Task: estimate the ML-r2SCAN meta-GGA result for TaV2 on AlGaN2(000-1).
Answer: interface energy per unit area 0.03 J m⁻²